According to ML-HSE06 with spin–orbit coupling, Al0.375Ga0.625Sb/Mg0.0625Cd0.9375Se (substrate: GaSb(001)) (remark: this method failed a lab check) has a band offset VBM(first layer) − VBM(second layer) of 1.38 eV. According to ML-HSE06 with spin–orbit coupling, GaN/In0.125Al0.625Ga0.25N on Mg0.25Zn0.75O(0001) (remark: this method failed a lab check) has a band offset VBM(first layer) − VBM(second layer) of 0.28 eV. At the ML-HSE06 with spin–orbit coupling level, In0.625Al0.25Ga0.125As/In0.125Al0.5Ga0.375As0.25Sb0.75 on GaAs0.0625Sb0.9375(001) (remark: this method failed a lab check) shows a band offset VBM(first layer) − VBM(second layer) of -0.32 eV. At the ML-HSE06 with spin–orbit coupling level, Si0.09375Ge0.90625/Si0.96875Sn0.03125 (substrate: Si0.5Ge0.5(001)) (remark: this method failed a lab check) shows a band offset VBM(first layer) − VBM(second layer) of 0.65 eV. According to ML-HSE06 with spin–orbit coupling, In0.6875Ga0.3125As0.75P0.25/Al0.6875Ga0.3125As0.375Sb0.625 on Zn0.3125Cd0.6875Se(001) (remark: this method failed a lab check) has a band offset VBM(first layer) − VBM(second layer) of -0.26 eV. According to ML-HSE06 with spin–orbit coupling, In0.625Al0.1875Ga0.1875As/In0.5Al0.5As0.5P0.5 on GaAs(110) (remark: this method failed a lab check) has a band offset VBM(first layer) − VBM(second layer) of 0.53 eV. According to ML-HSE06 with spin–orbit coupling, In0.625Ga0.375P/AlAs (substrate: In0.5625Ga0.4375As(001)) (remark: this method failed a lab check) has a band offset VBM(first layer) − VBM(second layer) of 0.08 eV. At the ML-HSE06 with spin–orbit coupling level, In0.25Al0.75As0.4375P0.5625/In0.1875Al0.3125Ga0.5As (substrate: GaAs(110)) (remark: this method failed a lab check) shows a band offset VBM(first layer) − VBM(second layer) of -0.58 eV. According to ML-HSE06 with spin–orbit coupling, In0.4375Ga0.5625P/Al0.6875Ga0.3125As0.625Sb0.375 on ZnS0.5Se0.5(001) (remark: this method failed a lab check) has a band offset VBM(first layer) − VBM(second layer) of -0.82 eV. According to ML-HSE06 with spin–orbit coupling, CdSe/Zn0.8125Mg0.1875S0.25Te0.75 (substrate: Zn0.375Cd0.625Se(001)) (remark: this method failed a lab check) has a band offset VBM(first layer) − VBM(second layer) of -0.53 eV. According to ML-HSE06 with spin–orbit coupling, AlAs0.25P0.75/In0.25Al0.125Ga0.625As0.875P0.125 (substrate: GaP(001)) (remark: this method failed a lab check) has a band offset VBM(first layer) − VBM(second layer) of -1.04 eV. At the ML-HSE06 with spin–orbit coupling level, Hg0.3125Zn0.6875Se/In0.25Al0.6875Ga0.0625As on In0.4375Al0.5625Sb(001) (remark: this method failed a lab check) shows a band offset VBM(first layer) − VBM(second layer) of -0.23 eV.